Properties predicted by machine learning

[ML-DD-r2SCANH with spin-orbit coupling] Zn2US [P-4m2]: predicted energy band gap = 0.15 eV
[ML-HSE06 hybrid DFT] BiV4Se8 [R-3m]: predicted energy band gap = 0.00 eV
[ML-HSE06 hybrid DFT] MgMn2S4 [P2/m]: predicted energy band gap = 0.24 eV
[ML-HSE06 hybrid DFT] H24PdC18I [P4/mmm]: predicted energy band gap = 1.57 eV
[ML-HSE06 hybrid DFT] Eu3Ge2N3O16 [P21]: predicted energy band gap = 3.12 eV
[ML-HSE06 hybrid DFT] HgCdTe2 [I-42d]: predicted energy band gap = 0.70 eV
[ML-DD-RSH-CAM with spin-orbit coupling] lithium thioindate [Pnnm]: predicted energy band gap = 3.24 eV
[ML-HSE06+D3] MgZn2Cu2Te4PS2 [P1]: predicted energy band gap = 0.35 eV